Estimates, from a fitted model

Table. ML-estimated fundamental band gap [eV].
Sn$_{0.15}$Ge$_{0.85}$S is 1.5
ScP2Te6Ag is 0.77
Li$_{0.5}$Na$_{0.5}$ZnP is 2.0
Si$_{0.45}$Sn$_{0.55}$ is 0.71
Cu$_{0.6}$Ag$_{1.4}$MgSiSe$_{4}$ is 2.5
tetragonal Ba$_{4}$SeS$_{3}$ (P-4m2) is 3.5
In$_{0.29}$Ga$_{0.71}$Sb is 0.49
SnCuAlSe$_{4}$ is 1.4
Ag$_{3}$LuSe$_{3}$ is 1.0
Ni1.4Al0.6O3 is 0.9
GaMnPO$_{5}$ is 4.6
V$_{1.6}$Mn$_{0.4}$MoO$_{8}$ is 1.9
Cs4Nd4PbS10 is 2.4
CaAgCO$_{3}$F is 4.5
orthorhombic GeSb$_{1.95}$Bi$_{0.05}$ (Pbam) is 0.46
K$_{0.2}$Rb$_{0.8}$SnAuS$_{3}$ is 2.3